{"compound": "Fd-3m LaMg2(111) on Pm-3m YZn(110), fit 3", "method": "ML-r2SCAN+rVV10", "remark": "this method failed a lab check", "ideal work of separation [J/m²]": 1.92}
{"compound": "Li2Sc2Zn2PtAu3", "space_group": "P4/mmm", "method": "ML-DFT-r2SCAN", "shear modulus G [GPa]": 30.9}
{"compound": "Mg11Se89 glass", "method": "ML-r2SCAN+rVV10", "remark": "a learned potential made the glass", "ρ [g/cm^3]": 4.14}
{"compound": "Sb2TeSe2", "space_group": "R3m", "system": "Ga on Te's site", "method": "ML-r2SCAN+rVV10 with HSE06 band edges", "remark": "further charges may be stable", "(0/-) CTL above the VBM [eV]": 0.09}
{"compound": "VBi", "space_group": "Pnma", "system": "(210) surface", "method": "ML-DFT-r2SCAN", "WF [eV]": 4.19}
{"compound": "antimonene monolayer contacted by vanadium ditelluride", "method": "ML-r2SCAN+rVV10 with HSE06 band edges", "remark": "this method failed a lab check", "electron injection barrier [eV]": 1.23}
{"compound": "a-HfO2 with a Fe3Os overlayer, with 2 interfacial O atoms per nm²", "method": "ML-DFT-r2SCAN", "remark": "a learned potential made the glass", "unrelaxed W_sep [J/m²]": 2.49}
{"compound": "LaLi2Te3(131) surface", "space_group": "No. 12", "method": "ML-DFT-r2SCAN", "H adsorption energy (r2SCAN) [eV]": -0.11}
{"compound": "BeCd4Ge3Te11", "space_group": "No. 72", "system": "neutral point defect V_Ge, Ge-rich", "method": "ML-r2SCAN+rVV10", "defect formation energy [eV]": 1.64}
{"compound": "Hf2ZrNiWC5", "space_group": "No. 139", "method": "ML-DFT-r2SCAN", "predicted band-gap energy [eV]": 0.00}
{"compound": "LiBa2NH2", "space_group": "No. 62", "method": "ML-DFT-HSE06", "predicted band-gap energy [eV]": 2.06}
{"compound": "strontium titanate/Na0.5Ag0.5NbO3 heterostructure, strained to GdScO3 (001)", "method": "an ML model of a dielectric-dependent hybrid + SOC", "remark": "this method failed a lab check", "valence-band edge of the first layer above that of the second layer [eV]": -0.35}